Machine-learning estimates for real and hypothetical materials:

## Ca2Pt3AgBe4 in Ia-3
ML-r2SCAN results
transverse acoustic velocity: 2.1 km s⁻¹

## tetragonal Rh4LaB4 in P42/nmc, No. 137
ML-r2SCAN results
transverse acoustic velocity: 3.3 km s⁻¹

## tetragonal VO7N2 in P4/ncc, No. 130
ML-r²SCAN+U results
transverse acoustic velocity: 2.3 km s⁻¹

## hexagonal CoTh6P2 in P-62m, No. 189
ML-r2SCAN results
transverse acoustic velocity: 1.9 km s⁻¹

## orthorhombic Sc4PtPr in Cmcm, No. 63
ML-r2SCAN results
transverse acoustic velocity: 2.2 km s⁻¹

## orthorhombic PtRuNiGa4InZn2 in Cmcm, No. 63
ML-r2SCAN results
transverse acoustic velocity: 2.3 km s⁻¹

## TlCrAu2Se6 in R-3
ML-r²SCAN+rVV10 results
transverse acoustic velocity: 1.6 km s⁻¹

## Hf4MnAl2Ga2Pt2 in Pmmm
ML-r2SCAN results
transverse acoustic velocity: 2.6 km s⁻¹

## tetragonal Cu3Al6Mg3Pm2P6 in P4mm, No. 99
ML-r2SCAN results
transverse acoustic velocity: 3.4 km s⁻¹

## orthorhombic Zr2Cu4BaSc in Fmmm, No. 69
ML-r2SCAN results
transverse acoustic velocity: 2.0 km s⁻¹

## monoclinic Ni2SrO4 in C2/c, No. 15
ML-r²SCAN+U results
transverse acoustic velocity: 3.0 km s⁻¹

## cubic Nb2Sc6C7 in P4332, No. 212
ML-r2SCAN results
transverse acoustic velocity: 5.0 km s⁻¹

## orthorhombic MnRu2Si2 in Immm, No. 71
ML-r2SCAN results
transverse acoustic velocity: 3.6 km s⁻¹

## tetragonal ordered NbW0.5Mo0.5 in P4/mmm, No. 123
ML-r2SCAN results
transverse acoustic velocity: 2.6 km s⁻¹

## triclinic Mg13Te2 in P-1, No. 2
ML-r2SCAN results
transverse acoustic velocity: 2.6 km s⁻¹

## HfVIr in Cmcm
ML-r2SCAN results
transverse acoustic velocity: 2.6 km s⁻¹

## Ru8CuAl in P2/m
ML-r2SCAN results
transverse acoustic velocity: 3.5 km s⁻¹

## monoclinic In11AuCa in C2/m, No. 12
ML-r2SCAN results
transverse acoustic velocity: 1.03 km s⁻¹

## rhombohedral Ta2Th6Hf2Se17 in R-3m, No. 166
ML-r²SCAN+rVV10 results
transverse acoustic velocity: 1.9 km s⁻¹

## tetragonal V7TiZr35Si28Ge3 in P4/m, No. 83
ML-r2SCAN results
transverse acoustic velocity: 4.1 km s⁻¹

## Nb7GaNiB4 in Cmmm
ML-r2SCAN results
transverse acoustic velocity: 4.0 km s⁻¹

## tetragonal Ga2Ir3Ru in P4/mmm, No. 123
ML-r2SCAN results
transverse acoustic velocity: 2.7 km s⁻¹

## hexagonal Ca3Y3B5O15 in P63mc, No. 186
ML-r2SCAN results
transverse acoustic velocity: 4.0 km s⁻¹

## monoclinic ordered Zr0.75Ti0.25Si in Pm, No. 6
ML-r2SCAN results
transverse acoustic velocity: 4.3 km s⁻¹